the Td-MoTe2–1L-WSi2N4 interface was studied in ML-r2SCAN+rVV10 with HSE06 band edges (remark: this method failed a lab check), where its Ec − EF at the interface equals 1.68 eV.
monolayer GaS on HfN(100) was studied in ML-r2SCAN+rVV10 with HSE06 band edges (remark: this method failed a lab check), where its Ec − EF at the interface equals 0.57 eV.